{"compound": "ErS on diamond(001)", "method": "ML-r²SCAN", "energy per unit interface area [J m-2]": 3.8}
{"compound": "amorphous Si24.1B8.8Al7.2O34.7N25.1", "method": "ML-r²SCAN+rVV10", "remark": "a learned potential made the glass", "elastic modulus (E) [GPa]": 131}
{"compound": "Ba2CaLa2Th3O12", "space_group": "Amm2", "method": "ML-HSE", "predicted energy band gap [eV]": 5.0}
{"compound": "ScGa3N4", "space_group": "Cm", "system": "Zr on Sc's site, in the growth that favours it most", "method": "ML-r²SCAN with HSE06 band edges", "remark": "further charges may be stable", "E_form (EF at midgap) [eV]": -0.3}
{"compound": "Sr on AlAs(001)", "method": "ML-r²SCAN", "energy per unit interface area [J m-2]": -1.8}
{"compound": "ordered Cd0.5Zn0.5O", "space_group": "Pmn21, #31", "method": "ML-r²SCAN+U", "predicted energy band gap [eV]": 0.4}
{"compound": "NaSb0.75Ta0.25O3/AgTaO3 heterojunction, pseudomorphic on CaTi0.75Ge0.25O3(001)", "method": "an ML model of a dielectric-dependent hybrid + spin-orbit coupling", "remark": "this method failed a lab check", "barrier height for electrons going from NaTa0.25Sb0.75O3 to AgTaO3 [eV]": -0.1}
{"compound": "WSn2CrSeF8", "space_group": "C2/c, #15", "method": "ML-HSE", "predicted energy band gap [eV]": 1.8}
{"compound": "amorphous Si21.3La6.5Ti6.5O65.6", "method": "ML-r²SCAN+rVV10", "remark": "a learned potential made the glass", "ΔEf [eV atom⁻¹]": -3.2}
{"compound": "ScNb2C3", "space_group": "P-3m1", "system": "(01-12) surface", "method": "ML-r²SCAN", "specific surface energy [J m-2]": 1.5}
{"compound": "HfGdO4(1 0 1) surface", "space_group": "I41/amd, #141", "method": "ML-r²SCAN", "workfunction [eV]": 5.6}
{"compound": "WCdSr2O6", "space_group": "Fm-3m, #225", "method": "ML-r²SCAN", "remark": "without LO-TO splitting", "highest Γ-point phonon frequency [cm⁻¹]": 864}